Surrogate-model predictions

R-3m Sb(0001) on Pm-3m TiRu(100); estimated r2SCAN+rVV10; W_sep: 2.65 J/m2
Fd-3m YNi2(111) on R-3c RhF3(0001); estimated r2SCAN+rVV10 (remark: this method failed a lab check: work of separation); W_sep: 6.02 J/m2
YZn(100)/NbIr(100) interface; estimated r2SCAN+rVV10; W_sep: 4.28 J/m2
CuGaSe2(101)/Ca4As2O(103) interface; estimated r2SCAN+rVV10; W_sep: 1.18 J/m2